Estimates for ideal, clean interfaces

Calculations on tetragonal AlInAs2(001) [zincblende (100)] on tetragonal AgGaS2(101) with ML-estimated r2SCAN+rVV10 yield an interfacial work of separation of 0.85 J m⁻².
With ML-estimated r2SCAN+rVV10, we obtain for Sr(001) on HfO2(100) (polar orthorhombic hafnia structure) (remark: this method failed a lab check: a work of adhesion's change between two substrates) an interfacial work of separation of 1.36 J m⁻².